Estimates for ideal, clean interfaces

With estimated r2SCAN+rVV10, we obtain for the Nb$_3$Pt (100)/rhombohedral lanthanum aluminate (11$\bar{2}$0) interface (remark: this method failed a lab check: work of separation) an ideal work of separation (W$_{sep}$) of 2.08 J/m². Calculations on the palladium (100)/yttrium oxyfluoride (0001) interface with estimated r2SCAN+rVV10 (remark: this method failed a lab check: work of separation) yield an ideal work of separation (W$_{sep}$) of 0.54 J/m². With estimated r2SCAN+rVV10, we obtain for the lutetium orthovanadate (100)/platinum disulfide (0001) interface an ideal work of separation (W$_{sep}$) of 0.38 J/m². With estimated r2SCAN+rVV10, we obtain for P-3m1 CaMg2As2(10-11) on P-3m1 Ag2BaS2(10-11) an ideal work of separation (W$_{sep}$) of 1.17 J/m². Calculations on the FeCo (110)/molybdenum diselenide (0001) interface with estimated r2SCAN+rVV10 (remark: this method failed a lab check: work of separation) yield an ideal work of separation (W$_{sep}$) of 1.31 J/m². With estimated r2SCAN+rVV10, we obtain for P63/mmc BN(0001) on R-3m RbLaO2(10-14) an ideal work of separation (W$_{sep}$) of 0.36 J/m². Calculations on the zirconium nitride (100)/dysprosium dihydride (111) interface with estimated r2SCAN+rVV10 yield an ideal work of separation (W$_{sep}$) of 1.58 J/m². Calculations on the cobalt distannide (110)/magnesium germanide (110) interface with estimated r2SCAN+rVV10 (remark: this method failed a lab check: work of separation) yield an ideal work of separation (W$_{sep}$) of 1.45 J/m². Calculations on the TaMoN (001)/HgIn (10$\bar{1}$4) interface with estimated r2SCAN+rVV10 yield an ideal work of separation (W$_{sep}$) of 1.31 J/m². With estimated r2SCAN+rVV10, we obtain for the ruthenium dioxide (110)/sodium sulfide (110) interface (remark: this method failed a lab check: work of separation) an ideal work of separation (W$_{sep}$) of 1.47 J/m². With estimated r2SCAN+rVV10, we obtain for the TmAu (111)/Ba$_3$SnO (111) interface an ideal work of separation (W$_{sep}$) of 1.7 J/m². With estimated r2SCAN+rVV10, we obtain for the holmium (10$\bar{1}$0)/SrMg$_2$N$_2$ (10$\bar{1}$1) interface (remark: this method failed a lab check: work of separation) an ideal work of separation (W$_{sep}$) of 1.56 J/m².